Values estimated by a neural network (not first-principles results):

compound, space group, case, method, close anti-site pair energy [eV]
Sr₁₄CoMnO₁₆, "P4/mmm, #123", "interchange of one Sr atom and one Mn atom, charge: 0", ML-r²SCAN+U, 0.91